## TiNi2Ge5 in I4/mmm
ML-DFT-r2SCAN results
Poisson's ratio σ: 0.303